compound; symmetry; functional; E_form [eV/atom]
Sb₃ScO₆; No. 186; ML-r2SCAN+rVV10; -2.0